Learned estimates of DFT results for materials that may not exist (not simulated directly).

Within ML-HSE, orthorhombic CrDyB<sub>4</sub> (Pbam, no. 55) (remark: 4f levels left out) is found to have an estimated band-gap energy of 0.29 eV.
Within ML-HSE, sodium tetrachlorocobaltate (Pnma, orthorhombic) is found to have an estimated band-gap energy of 4.81 eV.
orthorhombic InTiGe (Cmcm, no. 63) was studied in ML-HSE, where its estimated band-gap energy equals 0.00 eV.
Within ML-HSE, monoclinic RuRbH<sub>2</sub>Br<sub>8</sub> (C2/m, no. 12) is found to have an estimated band-gap energy of 0.96 eV.
orthorhombic IrPtNi<sub>2</sub>O<sub>8</sub> (Cmmm, no. 65) was studied in ML-HSE, where its estimated band-gap energy equals 0.00 eV.
Within ML-HSE, monoclinic NiGeZrAs<sub>3</sub> (P2<sub>1</sub>/m, no. 11) is found to have an estimated band-gap energy of 0.00 eV.
Within ML-HSE06+D3, orthorhombic AlHg<sub>2</sub>LiTe<sub>4</sub> (Pmn2<sub>1</sub>, no. 31) is found to have an estimated band-gap energy of 1.60 eV.
monoclinic Ga<sub>2</sub>ScGdF<sub>12</sub> (Pc, no. 7) was studied in an ML model of an optimally tuned hybrid with spin-orbit coupling, where its estimated band-gap energy equals 11.20 eV.
Within ML-HSE, orthorhombic SnNiCu<sub>2</sub> (Pmmn, no. 59) is found to have an estimated band-gap energy of 0.00 eV.
Within ML-HSE, tetragonal Al<sub>2</sub>BeGeN<sub>4</sub> (I-4, no. 82) is found to have an estimated band-gap energy of 4.73 eV.
Within ML-HSE, orthorhombic Pd<sub>2</sub>Ba<sub>3</sub>O<sub>5</sub> (Immm, no. 71) is found to have an estimated band-gap energy of 1.50 eV.
monoclinic CuC<sub>2</sub>H<sub>6</sub>SCl (P2<sub>1</sub>/c, no. 14) was studied in ML-HSE06+D3, where its estimated band-gap energy equals 4.39 eV.
hexagonal Ni<sub>4</sub>Rb<sub>3</sub>FrBr<sub>12</sub> (P6<sub>3</sub>/mmc, no. 194) was studied in ML-HSE, where its estimated band-gap energy equals 3.31 eV.
Within ML-HSE, SnSiAs2 (Ima2) is found to have an estimated band-gap energy of 0.05 eV.
tetragonal Ti<sub>3</sub>Pd<sub>4</sub>O<sub>10</sub> (I4/mmm, no. 139) was studied in ML-HSE, where its estimated band-gap energy equals 0.51 eV.
triclinic C<sub>9</sub>H<sub>13</sub>SeO<sub>10</sub> (P-1, no. 2) was studied in ML-HSE, where its estimated band-gap energy equals 3.74 eV.
Within ML-HSE, monoclinic Cu<sub>2</sub>CaSr<sub>3</sub> (C2/m, no. 12) is found to have an estimated band-gap energy of 0.00 eV.
rhombohedral PaMg<sub>2</sub>Cl<sub>6</sub> (R-3, no. 148) was studied in ML-HSE, where its estimated band-gap energy equals 2.69 eV.
trigonal HgMg<sub>3</sub>Te<sub>4</sub> (P-3m1, no. 164) was studied in ML-DD-r²SCANH with spin-orbit coupling, where its estimated band-gap energy equals 1.12 eV.
Within ML-HSE, rhombohedral ZnThAsN (R-3m, no. 166) is found to have an estimated band-gap energy of 1.35 eV.
Within ML-HSE, Cs2TeS4 (C2/m) is found to have an estimated band-gap energy of 2.28 eV.
Within ML-DD-r²SCANH with spin-orbit coupling, MgY2Se4 (R-3m) is found to have an estimated band-gap energy of 3.00 eV.
orthorhombic K<sub>2</sub>Ge<sub>2</sub>TaNbO<sub>10</sub> (Pna2<sub>1</sub>, no. 33) was studied in ML-DD-RSH-CAM with spin-orbit coupling, where its estimated band-gap energy equals 7.09 eV.
Within ML-HSE, monoclinic Pd<sub>2</sub>MnPuF<sub>12</sub> (Cm, no. 8) is found to have an estimated band-gap energy of 1.58 eV.